## P4/nmm SrHBr(001) on Pnna GeAsSe(001)
ML-r²SCAN+rVV10 results
remark: this method failed a lab check
ideal work of separation (W_sep): 0.23 J/m2